Machine-learning estimates, not calculations

| Formula | Functional | Remark | W_sep [J m-2] |
|---|---|---|---|
| P63/mmc Ti(0001) on Fm-3m ZrO2(110) | ML-estimated r²SCAN+rVV10 | this method failed a lab check: work of separation | 2.78 |
| Pm-3m HoHg(110) on Pnma GdAlO3(001) | ML-estimated r²SCAN+rVV10 | this method failed a lab check: work of separation | 2.05 |
| IrGe (101) deposited on ErSb (100) | ML-estimated r²SCAN+rVV10 | - | 1.79 |
| YRh2 (111) deposited on NaScO2 (0001) | ML-estimated r²SCAN+rVV10 | this method failed a lab check: work of separation | 2.09 |
| ScPd3 (111) deposited on Bi2Te2Se (0001) | ML-estimated r²SCAN+rVV10 | this method failed a lab check: work of separation | 1.34 |
| Fd-3m Ge(110) on P42/mnm GeO2(101) | ML-estimated r²SCAN+rVV10 | - | 1.47 |
| LiF (100) deposited on NbRuSb (100) | ML-estimated r²SCAN+rVV10 | - | 0.46 |
| La (001) coating on Zr-terminated SrZrO3 (101) | ML-estimated r²SCAN+rVV10 | this method failed a lab check: a work of adhesion's change between two substrates | 1.68 |
| Ge2As2Te5 (0001) deposited on KI (100) | ML-estimated r²SCAN+rVV10 | - | 0.22 |
| Re(0001) on CaMoO4(001) (scheelite structure) | ML-estimated r²SCAN+rVV10 | this method failed a lab check: a work of adhesion's change between two substrates | 1.09 |
| V2AlC (0001) deposited on TiRe (111) | ML-estimated r²SCAN+rVV10 | - | 5.33 |
| Cr2AlC (10-10) deposited on CsF (100) | ML-estimated r²SCAN+rVV10 | this method failed a lab check: work of separation | 0.51 |